crystal	symmetry	functional	result
Ca₂Hg₇Zn₁₂	P-6	ML-r2SCAN	formation energy with spin-orbit coupling -0.14 eV/atom
NiB₆Se₈	P-3m1	ML-r²SCAN+rVV10	predicted least direct gap 0.92 eV
AuGa₂₆As₂₇	F-43m	ML-r2SCAN	mean sound speed 3.02 km/s
Se₄Au₃	I-43d	ML-r2SCAN	lowest plasmon 14.9 eV
NaCoAsO₄	Pnma	ML-r²SCAN+U	vibrational free energy (200 K) 55.3 meV/atom
Mg2IrPd3Ga4	P-4m2	ML-r2SCAN	Young's modulus 94 GPa
CdBeTe₂	P4₁2₁2	ML-r²SCAN+rVV10	distance to the next valence band 0.004 eV
cubic C(111) with a Ta₂Ni(101) overlayer	-	ML-r²SCAN+rVV10	interface dipole -2.28 eV
Mg2Mn3Ge4Rh4W3	P-6m2	ML-r2SCAN	spin polarisation at Fermi level -1 %
Ba4In4Fe3Pd3	C2	ML-r2SCAN	formation energy with spin-orbit coupling -0.33 eV/atom
Ra₂BaPoO₆	Fm-3m	ML-r²SCAN shifted to the HSE06 gap	refractive index at long wavelengths 1.99
Sr₅As₂O₂	P3₂12	ML-r²SCAN+rVV10 shifted to the HSE06 gap	onset of direct absorption at 1 per μm 1.83 eV